Estimates, from a fitted model

ML-estimated band gap [eV]
gadolinium neodymium oxide (GdNdO4) (I4_1/amd): 4.59
Tl1.98Rb0.02Se: 0.51
copper gold telluride (CuAuTe4): 0.12
MgNiSO: 1.64
Pr5B2Cl8.55I0.45: 1.62
CsHgI2.14Br0.86: 2.59
Na4Mg(SnSe3)2: 1.98
Co0.13Mn0.87GeN2: 2.53
CuO0.9Cl0.1: 1.36
indium iridium oxide (In32Ir6O21): 1.05
Rb0.75K0.25GaSe2: 2.56
FeSBr: 1.67
Zn2PdO3F2: 2.26
LuMgAlSiO6: 7.52
Sm3BS2.95Te0.05O3 (P-1): 2.43
Cd2In0.5Ga0.5AgS4: 2.06